Estimates for ideal, clean interfaces

Calculations on F-43m CdS(100) on I41/amd BaCu2O2(001) with ML-r²SCAN+rVV10 yield an ideal work of separation (W_sep) of 1.47 J m⁻².
Calculations on F-43m AlP(110) on C2/c LaNbO4(010) with ML-r²SCAN+rVV10 yield an ideal work of separation (W_sep) of 0.97 J m⁻².